Machine-learning estimates, not calculations

Within ML-estimated r²SCAN+rVV10, Cd(0001) on Ta3N5(110) (pseudobrookite structure) (remark: this method failed its lab check) is found to have a W$_{sep}$ of 0.79 J m⁻². the hexagonal NbN(10-10)/L12 PaIr$_3$(100) interface was studied in ML-estimated r²SCAN+rVV10, where its W$_{sep}$ equals 3.21 J m⁻². Within ML-estimated r²SCAN+rVV10, the hexagonal Ti(0001)/body-centered cubic Nb(100) interface is found to have a W$_{sep}$ of 4.23 J m⁻². Within ML-estimated r²SCAN+rVV10, Ni(111) on MoC(10−11) (tungsten carbide structure) (remark: this method has passed no lab check, and failed one on pairs that react) is found to have a W$_{sep}$ of 4.06 J m⁻². Within ML-estimated r²SCAN+rVV10, the orthorhombic BaCu$_2$S$_2$(100)/trigonal La$_2$O$_3$(0001) interface is found to have a W$_{sep}$ of 1.1 J m⁻². Within ML-estimated r²SCAN+rVV10, the cubic InP(110)/monoclinic TiS$_3$(10-1) interface is found to have a W$_{sep}$ of 0.49 J m⁻². the cubic PbTe(100)/rhombohedral BaNiF$_6$(10-10) interface was studied in ML-estimated r²SCAN+rVV10, where its W$_{sep}$ equals 0.96 J m⁻². Within ML-estimated r²SCAN+rVV10, P21/m ZrTe3(001) on Fd-3m HfW2(100) is found to have a W$_{sep}$ of 2.33 J m⁻². Within ML-estimated r²SCAN+rVV10, the hexagonal Hf$_5$Ge$_3$(10-10)/orthorhombic CoAsS(010) interface (remark: this method failed a lab check: work of separation) is found to have a W$_{sep}$ of 3.12 J m⁻². the cubic Nb$_3$Ge(100)/tetragonal TiGa$_3$(112) interface was studied in ML-estimated r²SCAN+rVV10, where its W$_{sep}$ equals 3.43 J m⁻². Within ML-estimated r²SCAN+rVV10, the cubic V$_3$Si(110)/tetragonal ZnSnAs$_2$(110) interface (remark: this method failed a lab check: work of separation) is found to have a W$_{sep}$ of 3.63 J m⁻². Within ML-estimated r²SCAN+rVV10, the bct In(101)/rhombohedral BaTiF$_6$(01-12) interface (remark: this method failed a lab check: work of separation) is found to have a W$_{sep}$ of 0.31 J m⁻².